Machine-learning estimates, not calculations

1. cubic Sc2O3 (space group Ia-3, #206), Nb-on-Sc substitution adjacent to a Se-on-O substitution: ML-HSE06 hybrid DFT (remark: shallow levels aren't counted) (+/0) level relative to the valence band maximum 4.12 eV